Properties predicted by machine learning for known or invented materials (not simulated directly):

[ML-r2SCAN+rVV10] Ta(110) on Y2Si2O7(110) (thortveitite structure): interfacial separation = 2.01 angstrom
[ML-r2SCAN + SOC] Cs₂As₆Te [#1]: SOC-induced valence-band spin splitting = 19.86 meV